These calculated values have been blurred a little, so none is exact

Q: What does approximate HSE06 give for the nearest-neighbour configuration of the Mg-on-In substitution and substitutional Ti on the In site in bixbyite In2O3 (remark: the host may rearrange around Mg_In–Ti_In(+2); the host may rearrange around Mg_In(+1))?
A: The binding energy (positive if they attract) (Mg_In(+1) + Ti_In(+1) → Mg_In–Ti_In(+2)) is -0.33 eV.

Task: estimate the approximate HSE06 result for magnesium at a gallium site beside beryllium in place of one gallium atom in α-GaN (remark: the host may rearrange around Be_Ga–Mg_Ga(+1)).
Answer: binding energy (positive if they attract) (Be_Ga(0) + Mg_Ga(0) + h⁺ → Be_Ga–Mg_Ga(+1)) 0.69 eV

Q: What does approximate HSE06 give for the nearest-neighbour pair of Be on the Si sublattice and O at an interstitial site in 4H-SiC (P63mc) (remark: Be_Si–O_i can rearrange into a lower defect)?
A: The binding energy (positive if they attract) (Be_Si(-2) + O_i(0) → Be_Si–O_i(-2)) is 0.78 eV.

Q: What does approximate HSE06 give for the H_i-H_i complex in hexagonal La2O3?
A: The reaction energy gain for H_i(-1) + H_i(-1) → H_i–H_i(-2) is 0.07 eV.

Q: What does approximate HSE06 give for substitutional C on the O site and the H_i defect side by side in monoclinic HfO2 (P21/c)?
A: The binding energy at E_F = mid-gap is 1.79 eV.

Q: What does approximate HSE06 give for a complex of Hf in place of one Si atom and substitutional Si on the N sublattice in β-Si3N4 (remark: some electrons of Hf_Si–Si_N(-3) may be the host's own; some electrons of Hf_Si(-2) may be the host's own)?
A: The binding energy (positive if they attract) (Fermi level at the conduction band's bottom) is -0.2 eV.

Task: estimate the approximate HSE06 result for a complex of Cl at a S site and Mo in place of one W atom in 2H-WS2 (P63/mmc).
Answer: binding energy (positive if they attract) (between neutral defects) 0.49 eV

Task: estimate the approximate HSE06 result for a complex of C substituting for Si and a single Li interstitial at nearest-neighbour separation in α-quartz SiO2 (P3221) (remark: C_Si–Li_i can rearrange into a lower defect).
Answer: binding energy (positive if they attract) (C_Si(0) + Li_i(0) → C_Si–Li_i(0)) 1.95 eV